1. AlTa<sub>3</sub>(PO<sub>4</sub>)<sub>6</sub> (Imm2): ML-r2SCAN, quasi-harmonic to first order direction-averaged linear expansion coefficient α<sub>L</sub>(300 K) computed with the r2SCAN functional 3 10⁻⁶/K
2. MnZnPd<sub>2</sub> (P2/m): ML-r2SCAN, quasi-harmonic to first order direction-averaged linear expansion coefficient α<sub>L</sub>(300 K) computed with the r2SCAN functional 14 10⁻⁶/K
3. Ca<sub>4</sub>V<sub>2</sub>O<sub>9</sub> (R-3): ML-r2SCAN, quasi-harmonic to first order direction-averaged linear expansion coefficient α<sub>L</sub>(300 K) computed with the r2SCAN functional 11 10⁻⁶/K
4. WPt2Si3 (P2/m): ML-r2SCAN, quasi-harmonic to first order direction-averaged linear expansion coefficient α<sub>L</sub>(300 K) computed with the r2SCAN functional 8 10⁻⁶/K
5. SbAsSe<sub>4</sub> (Pban): ML-r2SCAN meta-GGA mean linear CTE at 300 K 20 10⁻⁶/K
6. RhBa3 (I4/mmm): ML-r2SCAN, quasi-harmonic to first order direction-averaged linear expansion coefficient α<sub>L</sub>(300 K) computed with the r2SCAN functional 18 10⁻⁶/K
7. Ti<sub>3</sub>VZn<sub>4</sub> (Pmmm): ML-r2SCAN, quasi-harmonic to first order direction-averaged linear expansion coefficient α<sub>L</sub>(300 K) computed with the r2SCAN functional 11 10⁻⁶/K
8. Y<sub>2</sub>Bi (P4/nmm): ML-r2SCAN, quasi-harmonic to first order direction-averaged linear expansion coefficient α<sub>L</sub>(300 K) computed with the r2SCAN functional 12 10⁻⁶/K
9. Pb<sub>4</sub>P<sub>6</sub>N<sub>12</sub>S (I-43m): ML-r2SCAN+rVV10, quasi-harmonic to first order direction-averaged linear expansion coefficient α<sub>L</sub>(300 K) computed with the r2SCAN functional 4 10⁻⁶/K
10. Sc<sub>3</sub>FeC (Pm-3m): ML-r2SCAN, quasi-harmonic to first order direction-averaged linear expansion coefficient α<sub>L</sub>(300 K) computed with the r2SCAN functional 8 10⁻⁶/K
11. SrTa<sub>4</sub>O<sub>11</sub> (P6<sub>3</sub>22): ML-r2SCAN meta-GGA mean linear CTE at 300 K 5 10⁻⁶/K
12. Ti<sub>3</sub>Ge<sub>2</sub> (P4/mbm): ML-r2SCAN, quasi-harmonic to first order direction-averaged linear expansion coefficient α<sub>L</sub>(300 K) computed with the r2SCAN functional 9 10⁻⁶/K
13. CuBi3 (Im-3): ML-r2SCAN meta-GGA mean linear CTE at 300 K 15 10⁻⁶/K
14. Sc<sub>3</sub>InO<sub>6</sub> (R-3): ML-r2SCAN meta-GGA mean linear CTE at 300 K 6 10⁻⁶/K
15. Li<sub>3</sub>Y<sub>4</sub>AgSe<sub>2</sub>S<sub>6</sub> (C2/m): ML-r2SCAN, quasi-harmonic to first order direction-averaged linear expansion coefficient α<sub>L</sub>(300 K) computed with the r2SCAN functional 17 10⁻⁶/K
16. SrPt<sub>4</sub>Sn<sub>12</sub> (C2/m): ML-r2SCAN meta-GGA mean linear CTE at 300 K 14 10⁻⁶/K
17. AgAlO2 (I-42d): ML-r2SCAN+rVV10 mean linear CTE at 300 K 6 10⁻⁶/K
18. Y<sub>6</sub>Mn<sub>3</sub>Ag<sub>8</sub>Sn<sub>6</sub>Pd<sub>3</sub> (P-3m1): ML-r2SCAN+rVV10 mean linear CTE at 300 K 14 10⁻⁶/K
19. Zr<sub>3</sub>Sc<sub>14</sub>Al<sub>2</sub>Zn<sub>4</sub>Cu<sub>23</sub> (P4/mmm): ML-r2SCAN, quasi-harmonic to first order direction-averaged linear expansion coefficient α<sub>L</sub>(300 K) computed with the r2SCAN functional 13 10⁻⁶/K
20. Zr<sub>6</sub>Al<sub>3</sub>Fe<sub>3</sub>Os (P2<sub>1</sub>): ML-r2SCAN, quasi-harmonic to first order direction-averaged linear expansion coefficient α<sub>L</sub>(300 K) computed with the r2SCAN functional 8 10⁻⁶/K
21. Ti<sub>3</sub>GaC<sub>2</sub> (Fmm2): ML-r2SCAN meta-GGA mean linear CTE at 300 K 7 10⁻⁶/K
22. CaAl5 (P6/mmm): ML-r2SCAN meta-GGA mean linear CTE at 300 K 17 10⁻⁶/K
23. WFeAs4 (P21/c): ML-r2SCAN meta-GGA mean linear CTE at 300 K 8 10⁻⁶/K
24. Ca<sub>3</sub>ZnTe<sub>4</sub> (P-43m): ML-r2SCAN+rVV10 mean linear CTE at 300 K 6 10⁻⁶/K